Estimated by a model fitted to DFT

| compound | method | remark | work of separation [J/m²] |
|---|---|---|---|
| cubic CdS(100)/KErS₂(101̄4) | ML-predicted r²SCAN+rVV10 | - | 0.77 |
| Y₄C₅(110)/SrGa₄(101) | ML-predicted r²SCAN+rVV10 | - | 1.59 |
| NiB(010)/TiSb₂(110) | ML-predicted r²SCAN+rVV10 | - | 2.04 |
| YB₄(110)/LaAsTe(100) | ML-predicted r²SCAN+rVV10 | this method failed a lab check: work of separation | 2.33 |
| ZrH₂(101)/LaVO₄(001) | ML-predicted r²SCAN+rVV10 | this method failed a lab check: work of separation | 1.04 |
| Pm-3m HoTl(100) on Pnma PtGe(011) | ML-predicted r²SCAN+rVV10 | - | 3.2 |
| Sm(0001)/MnIr(110) | ML-predicted r²SCAN+rVV10 | - | 3.44 |
| Ra(100)/cubic C(100) | ML-predicted r²SCAN+rVV10 | this method failed a lab check: work of separation | 2.06 |
| Pt₃Si(110)/Pb(110) | ML-predicted r²SCAN+rVV10 | - | 2.09 |
| SrNb₄O₆(001)/K₃P(0001) | ML-predicted r²SCAN+rVV10 | this method failed a lab check: work of separation | 0.57 |
| Cu₂GeTe₃(121)/TaSe₃(001) | ML-predicted r²SCAN+rVV10 | - | 0.49 |
| IrGe(101)/Ru₄Si₃(001) | ML-predicted r²SCAN+rVV10 | - | 3.36 |
| Cu₂GeTe₃(121)/Ta₂N(112̄1̄) | ML-predicted r²SCAN+rVV10 | - | 2.43 |
| HfRu(111)/Ba₂ZnAs₂(110) | ML-predicted r²SCAN+rVV10 | this method failed a lab check: work of separation | 1.6 |
| Zr₃Al₃C₅(0001)/cubic CdSe(110) | ML-predicted r²SCAN+rVV10 | this method failed a lab check: work of separation | 1.29 |
| TmIn₃(110)/VIr₃(100) | ML-predicted r²SCAN+rVV10 | - | 3.68 |
| Cu(001) on CdF2(111) (fluorite structure) | ML-predicted r²SCAN+rVV10 | this method failed a lab check: a work of adhesion's change between two substrates | 0.85 |
| W₅Si₃(110)/MgCu₂(110) | ML-predicted r²SCAN+rVV10 | - | 3.72 |
| Ni(001) on top of SrO(110) | ML-predicted r²SCAN+rVV10 | this method failed a lab check: a work of adhesion's change between two substrates | 1.75 |
| CuInS₂(101)/CrN(100) | ML-predicted r²SCAN+rVV10 | - | 1.11 |
| F-43m AlP(111)A on I41/a CaWO4(112) | ML-predicted r²SCAN+rVV10 | - | 0.86 |
| α-W(110)/CsS(101) | ML-predicted r²SCAN+rVV10 | this method failed a lab check: work of separation | 0.41 |
| rhombohedral Ga₂O₃(011̄2)/WS₂(0001) | ML-predicted r²SCAN+rVV10 | - | 0.44 |
| VN(100)/LiNbO₂(0001) | ML-predicted r²SCAN+rVV10 | this method failed a lab check: work of separation | 0.98 |